compound; method; remark; electron barrier from the first layer into the second [eV]
In0.0625Ga0.9375Sb/In0.625Al0.375Sb on Al0.75Ga0.25Sb(001); ML-HSE06 + spin-orbit coupling; this method failed a lab check; 0.4
CdS/In0.125Al0.6875Ga0.1875As0.6875Sb0.3125 on InP(001); ML-HSE06 + spin-orbit coupling; this method failed a lab check; 1.0
In0.75Ga0.25As0.25Sb0.75/InAs heterojunction on a (001) GaAs0.5Sb0.5 substrate; ML-HSE06 + spin-orbit coupling; this method failed a lab check; -0.5
GaSb/Cd0.1875Mg0.8125Se heterojunction on a (001) InP substrate; ML-HSE06 + spin-orbit coupling; this method failed a lab check; -0.1
Si0.6875Ge0.3125/Si0.59375Ge0.40625 heterojunction on a (001) Si0.40625Ge0.59375 substrate; ML-HSE06 + spin-orbit coupling; this method failed a lab check; 0.1
Si0.4375Ge0.5625/GaAs0.4375P0.5625 heterojunction on a (001) AlAs0.625P0.375 substrate; ML-HSE06 + spin-orbit coupling; this method failed a lab check; 0.3
GaAs/GaAs0.8125Sb0.1875 heterojunction on a (110) AlP substrate; ML-HSE06 + spin-orbit coupling; this method failed a lab check; -0.2
Hg0.4375Cd0.5625S/MgSe0.5Te0.5 heterojunction on a (001) Zn0.25Cd0.75Se substrate; ML-HSE06 + spin-orbit coupling; this method failed a lab check; 1.7
Zn0.125Cd0.875Te/CdSe0.1875Te0.8125 heterojunction on a (001) CdTe substrate; ML-HSE06 + spin-orbit coupling; this method failed a lab check; -0.2
In0.125Ga0.875As/Zn0.75Cd0.25S heterojunction on a (001) Si0.5Ge0.5 substrate; ML-HSE06 + spin-orbit coupling; this method failed a lab check; 0.1
In0.6875Al0.1875Ga0.125As0.6875P0.3125/InP heterojunction on a (001) GaAs substrate; ML-HSE06 + spin-orbit coupling; this method failed a lab check; 0.0
GaAs0.125Sb0.875/In0.75Al0.25As on GaSb(001); ML-HSE06 + spin-orbit coupling; this method failed a lab check; -0.4
GaAs0.3125Sb0.6875/MgSe heterojunction on a (110) InP substrate; ML-HSE06 + spin-orbit coupling; this method failed a lab check; 0.3
Cd0.4375Mg0.5625Se/AlAs0.125P0.875 heterojunction on a (001) GaAs substrate; ML-HSE06 + spin-orbit coupling; this method failed a lab check; -0.1
In0.6875Al0.25Ga0.0625P/In0.25Ga0.75As on MgS0.125Se0.875(001); ML-HSE06 + spin-orbit coupling; this method failed a lab check; -0.5
ZnS0.0625Te0.9375/InP on InP(001); ML-HSE06 + spin-orbit coupling; this method failed a lab check; -1.0
In0.1875Ga0.8125As/GaAs0.875Sb0.125 heterojunction on a (001) GaAs substrate; ML-HSE06 + spin-orbit coupling; this method failed a lab check; 0.2
In0.1875Ga0.8125P/AlAs0.75P0.25 on GaP(001); ML-HSE06 + spin-orbit coupling; this method failed a lab check; -0.5
AlAs0.875Sb0.125/GaAs0.6875Sb0.3125 heterojunction on a (110) GaSb substrate; ML-HSE06 + spin-orbit coupling; this method failed a lab check; -0.7
In0.375Ga0.625As/ZnSe heterojunction on a (110) GaAs substrate; ML-HSE06 + spin-orbit coupling; this method failed a lab check; 0.3
AlSb/GaAs0.6875Sb0.3125 on GaAs(001); ML-HSE06 + spin-orbit coupling; this method failed a lab check; 0.1
InAs/In0.3125Ga0.6875As0.25Sb0.75 heterojunction on a (001) In0.625Ga0.375As substrate; ML-HSE06 + spin-orbit coupling; this method failed a lab check; 0.6
ZnSe0.625Te0.375/Cd0.3125Mg0.6875S0.875Te0.125 on InP(001); ML-HSE06 + spin-orbit coupling; this method failed a lab check; -0.1
CdSe0.6875Te0.3125/In0.625Al0.375P on In0.25Al0.75P(001); ML-HSE06 + spin-orbit coupling; this method failed a lab check; 0.8
AlAs0.8125Sb0.1875/In0.6875Ga0.3125As heterojunction on a (001) GaAs substrate; ML-HSE06 + spin-orbit coupling; this method failed a lab check; -0.6
In0.4375Al0.5625As/Si0.5625Ge0.4375 heterojunction on a (001) Si0.5Ge0.5 substrate; ML-HSE06 + spin-orbit coupling; this method failed a lab check; -0.2
Zn0.0625Cd0.9375Te/Cd0.25Mg0.75Te heterojunction on a (001) CdTe substrate; ML-HSE06 + spin-orbit coupling; this method failed a lab check; 0.7
Ge0.9375Sn0.0625/Si0.1875Ge0.8125 heterojunction on a (110) Ge substrate; ML-HSE06 + spin-orbit coupling; this method failed a lab check; 0.1
ZnTe/Zn0.5625Mg0.4375Te heterojunction on a (110) GaAs substrate; ML-HSE06 + spin-orbit coupling; this method failed a lab check; -0.2
In0.125Ga0.875As/Al0.25Ga0.75As0.625Sb0.375 heterojunction on a (110) GaAs substrate; ML-HSE06 + spin-orbit coupling; this method failed a lab check; 0.3
In0.25Ga0.75As/MgS0.9375Se0.0625 heterojunction on a (001) GaP substrate; ML-HSE06 + spin-orbit coupling; this method failed a lab check; 0.5
In0.0625Al0.9375N/In0.1875Al0.8125N heterojunction on a (0001) AlN substrate; ML-HSE06 + spin-orbit coupling; this method failed a lab check; -0.8